Surrogate-model predictions

compound, symmetry, system, method, remark, result
CuAu-I ordered In0.5Ga0.5As, #115, "(Zn_Ga + Y_Ga) complex, compositionally ordered alloy", ML-estimated HSE06, -, "complex binding energy ((Y_Ga–Zn_Ga)^× from Y_Ga^× + Zn_Ga′ + h⁺, positive means attraction) 0.05 eV"
α-quartz SiO2, #154, "diffusion of interstitial Fe, neutral", ML-r2SCAN, -, migration barrier 0.28 eV
monoclinic ZrO2, -, (Nb_Zr + Mn_Zr) complex, ML-predicted HSE06, shallow levels aren't counted, (-1/-2) double acceptor level above the valence band 4.22 eV
ZnO, -, (Y_Zn + Na_Zn) complex, ML-predicted HSE06, -, "complex binding energy ((Na_Zn–Y_Zn)^× from Na_Zn′ + Y_Zn^•, positive means attraction) 0.5 eV"
rhombohedral LaAlO3, #167, "diffusion of interstitial Cr, neutral", ML-predicted r2SCAN, -, migration barrier 1.26 eV
ZrSiO4, #141, (Ni_Zr + Ni_Zr) complex, ML-HSE06, shallow levels aren't counted, (-1/-2) double acceptor level above the valence band 1.74 eV
GaAs, -, (Sr_Ga + Ag_Ga) complex, estimated HSE06, -, "complex binding energy ((Ag_Ga–Sr_Ga)′ from Ag_Ga^× + Sr_Ga′, positive means attraction) 0.28 eV"
β-Si3N4, #176, (V_Si + In_Si) complex, ML-predicted HSE06, -, "complex binding energy ((In_Si–V_Si)′′′ from In_Si′ + V_Si′′, positive means attraction) -0.4 eV"
h-BN, -, (Sc_B + F_N) complex, surrogate HSE06, shallow levels aren't counted, (+1/0) donor level below the conduction band 2.32 eV
Si, Fd-3m, "In migration by the interstitial mechanism, diamond-cubic, charge -1", surrogate r2SCAN, -, migration barrier 0.9 eV
m-HfO2, -, (N_i + As_O) complex, surrogate HSE06, shallow levels aren't counted, (0/-2) transition level above the valence band 3.32 eV
zincblende ZnS, #216, "diffusion of interstitial Hf, +1 charge state", ML-estimated r2SCAN, -, migration barrier 1.42 eV
C, Fd-3m, "Be on C's site next to interstitial vanadium (V, which isn't a vacancy)", estimated HSE06, -, "complex binding energy ((Be_C–vanadium_i)^• from Be_C′ + vanadium_i^••, positive means attraction) 5.25 eV"
wurtzite GaN, P63mc, Ge on Ga's site next to W on Ga's site, ML-HSE06, -, "complex binding energy ((Ge_Ga–W_Ga)^•• from Ge_Ga^• + W_Ga^•, positive means attraction) -0.4 eV"
wurtzite BeO, -, (La_Be + As_O) complex, ML-predicted HSE06, -, "complex binding energy ((As_O–La_Be)′′ from As_O′ + La_Be′, positive means attraction) 0.9 eV"
Y3Al5O12, Ia-3d, "As migration by the interstitial mechanism, garnet, charge +1", ML-r2SCAN, -, migration barrier 0.79 eV
4H-SiC, #186, (Hf_C + Ge_Si) complex, estimated HSE06, shallow levels aren't counted, (+1/0) donor level above the valence band 1.43 eV
HfSiO4, I41/amd, "Sc migration by the interstitial mechanism, zircon-type, charge +1", estimated r2SCAN, -, migration barrier 0.3 eV
HfZrO4, Pc, "Sr on Hf's site next to a vacancy of Hf, an ordered alloy", ML-estimated HSE06, -, "complex binding energy ((Sr_Hf–V_Hf)′′′′′′ from Sr_Hf′′ + V_Hf′′′′, positive means attraction) -0.71 eV"
ZnTe, -, (Cu_i + V_Zn) complex, surrogate HSE06, -, "complex binding energy ((V_Zn–Cu_i)′ from V_Zn′′ + Cu_i^•, positive means attraction) 1.14 eV"
AlN, -, (V_Al + Ta_Al) complex, surrogate HSE06, -, "complex binding energy ((Ta_Al–V_Al)^× from Ta_Al^•• + V_Al′′, positive means attraction) 2.82 eV"
YF3, Pnma, "Ge migration by the interstitial mechanism, orthorhombic, charge +2", ML-HSE06, -, migration barrier 1.38 eV
Ge, -, (Be_i + Zn_Ge) complex, ML-HSE06, -, "complex binding energy (EF at the VBM, positive means attraction) 1.58 eV"
anatase (TiO2), -, (Li_Ti + F_O) complex, ML-HSE06, -, "complex binding energy ((F_O–Li_Ti)′′ from F_O^• + Li_Ti′′′, positive means attraction) 0.66 eV"
SnO2, P42/mnm, "Br migration by the interstitial mechanism, rutile, charge +1", ML-estimated r2SCAN, -, migration barrier 0.48 eV
theta-Al2O3, -, (Ni_i + Mg_Al) complex, ML-estimated HSE06, -, "complex binding energy (EF at the CBM, positive means attraction) 0.33 eV"
beta-Ga2O3, -, (Li_i + Ta_Ga) complex, ML-estimated HSE06, -, "complex binding energy ((Ta_Ga–Li_i)^••• from Ta_Ga^•• + Li_i^•, positive means attraction) -0.7 eV"
hexagonal La2O3, #164, "diffusion of interstitial Cu, neutral", ML-HSE06, -, migration barrier 0.48 eV
zinc-blende CdTe, F-43m, Ti on Cd's site next to Ti on Cd's site, ML-predicted HSE06, -, "complex binding energy ((Ti_Cd–Ti_Cd)^•• from Ti_Cd^• + Ti_Cd^•, positive means attraction) 0.23 eV"
alpha-quartz GeO2, #152, (Mo_Ge + Ga_Ge) complex, estimated HSE06, shallow levels aren't counted, (0/-1) acceptor level above the valence band 4.01 eV
cuprite Cu2O, -, (Ni_i + Cl_O) complex, ML-predicted HSE06, shallow levels aren't counted, (+2/+1) double donor level above the valence band 0.17 eV
bixbyite Y2O3, #206, "vacancy-assisted diffusion of substitutional Cd on Y sites, -4 charge state", ML-r2SCAN, -, migration barrier 2.35 eV